# Estimates from a network trained on simulations

## AuPd2NaF8 (space group C222)
ML-DFT (r2SCAN) results
phonon contribution to the Helmholtz free energy (T = 100 K): 42.6 meV per atom

## SrAg12B6 (space group P-6m2)
ML-DFT (r2SCAN) results
average imaginary part of the interband relative permittivity (800–2500 nm): 44.7

## ZnAu5Ir4 (space group P4/mmm)
ML-DFT (r2SCAN) results
Im ε_inter at ħω = 2 eV: 21.8

## YZr2AgSe5F (space group C2/m)
ML-DFT (r2SCAN) results
CIE L*: 65.3

## ordered Ta0.5Nb0.5Pd2 (space group Pmmm)
ML-DFT (r2SCAN) results
Im ε_inter at ħω = 5 eV: 10.3

## V2NaBr8 (space group P-1)
ML-r2SCAN+U+rVV10 results
magnetic moment: 0.265 μB/atom

## PtMoAlNp2 (space group Cmmm)
ML-DFT (r2SCAN) results
single-crystal elastic constant C11: 173 GPa

## BiCa2Cs2Sb (space group I41/a)
ML-r2SCAN+rVV10 results
estimated electronic band gap Eg with SOC included: 1.45 eV